Surrogate-model predictions

| compound | space group | case | method | migration barrier [eV] |
|---|---|---|---|---|
| ZrO2 | P21/c | Al migration by the interstitial mechanism, monoclinic, charge +1 | surrogate r²SCAN | 2.52 |
| SiO2 | P3221 | Te migration by the vacancy mechanism, α-quartz, on O's site, paired with a vacancy of O, charge 0 | ML-HSE | 5.12 |
| GeO2 | P42/mnm | Ga migration by the interstitial mechanism, rutile, charge +3 | ML-r²SCAN | 0.32 |
| 4H-SiC | - | diffusion of C-site Bi via C vacancies, q = +1 | ML-estimated r²SCAN | 6.04 |
| zinc-blende CdTe | - | Sb_i diffusion, q = 0 | surrogate HSE | 0.55 |
| BN | P63/mmc | Nb migration by the interstitial mechanism, hexagonal, charge +3 | ML-estimated r²SCAN | 0.79 |
| monoclinic HfO2 | - | diffusion of Hf-site Cu via Hf vacancies, q = -6 | estimated r²SCAN | 2.42 |
| BAs | F-43m | Y migration by the vacancy mechanism, zinc-blende, on B's site, paired with a vacancy of B, charge -1 | estimated r²SCAN | 3.88 |
| zinc-blende ZnS | - | Si_i diffusion, q = +2 | surrogate HSE | 0.97 |
| rock-salt MgO | - | Cd_i diffusion, q = 0 | ML-r²SCAN | 0.83 |
| θ-Al2O3 | - | Br_i diffusion, q = +3 | ML-estimated r²SCAN | 1.06 |